Al3In2Ga2FeCl16 in P-1, triclinic
functional: ML-r2SCAN+rVV10
electron effective mass: 30 electron masses

CdGaCl4 in P-1
functional: ML-r2SCAN+rVV10
electron effective mass: 0.81 electron masses

CuVO4 in C2/m, monoclinic
functional: ML-r2SCAN+U
electron effective mass: 2.58 electron masses

MgZnCd2Cu8P2S9 in P2/c, carriers: both
functional: ML-HSE06 with spin-orbit coupling where it matters, over all directions
electron effective mass: 0.47 electron masses

NaVO(AsO4) in P2_1/c, monoclinic
functional: ML-r2SCAN+U
electron effective mass: 3.1 electron masses

Ca4V2PO9 in Amm2, orthorhombic
functional: ML-r2SCAN+U
electron effective mass: 4.0 electron masses

AgTl2FrO2 in Pnnm, orthorhombic
functional: ML-r2SCAN meta-GGA
electron effective mass: 0.50 electron masses

Ba2SeO5 in I4mm, tetragonal
functional: ML-r2SCAN+rVV10
electron effective mass: 0.67 electron masses